{"compound": "Ir₃Ni₃Zn₃BeSr₂", "space_group": "#99", "method": "ML-DFT-r2SCAN", "daylight through a 10 nm film [%]": 24}
{"compound": "BaMg3Ni4", "space_group": "P4/mmm", "method": "ML-DFT-r2SCAN", "daylight through a 10 nm film [%]": 32}
{"compound": "Sr₃Ca₆Sb₄Pt₂O₁₂", "space_group": "#99", "method": "ML-DFT-r2SCAN", "daylight through a 10 nm film [%]": 88}
{"compound": "Sr2LaBe9", "space_group": "Fmm2", "method": "ML-DFT-r2SCAN", "daylight through a 10 nm film [%]": 34}
{"compound": "In₅CuY", "space_group": "#123", "method": "ML-DFT-r2SCAN", "daylight through a 10 nm film [%]": 17}
{"compound": "P4Pt21W3Au8", "space_group": "C2/m", "method": "ML-DFT-r2SCAN", "daylight through a 10 nm film [%]": 18}
{"compound": "AlPbHf₄C₂", "space_group": "#187", "method": "ML-DFT-r2SCAN", "daylight through a 10 nm film [%]": 29}
{"compound": "MnY₆S₈", "space_group": "#225", "method": "ML-DFT-r2SCAN", "daylight through a 10 nm film [%]": 80}